- Sc<sub>2</sub>Ge<sub>2</sub>IrSeO<sub>10</sub> (space group Cm): ML-r²SCAN formation energy -2.01 eV/atom
- Cs<sub>2</sub>HF (space group R3): ML-r²SCAN+rVV10 formation energy -1.58 eV/atom